1. monolayer h-BN on Co(0001): ML-r2SCAN+rVV10 unrelaxed work of separation 0.86 J/m²
2. 1L GeSe/NiSi₂(111): ML-r2SCAN+rVV10 unrelaxed work of separation 1.09 J/m²
3. 1L PtTe₂/TiTe₂: ML-r2SCAN+rVV10 unrelaxed work of separation 0.28 J/m²
4. 1L α-In₂Se₃ (octahedral In down)/Ru(101̄1): ML-r2SCAN+rVV10 unrelaxed work of separation 3.69 J/m²
5. 1L PtTe₂/HfN(100): ML-r2SCAN+rVV10 unrelaxed work of separation 1.59 J/m²
6. 1L MoTe₂/Mo(100): ML-r2SCAN+rVV10 unrelaxed work of separation 2.05 J/m²
7. 1L WSe₂/RhTe₂: ML-r2SCAN+rVV10 unrelaxed work of separation 0.32 J/m²
8. monolayer SnSe2 on Pd(110): ML-r2SCAN+rVV10 unrelaxed work of separation 2.33 J/m²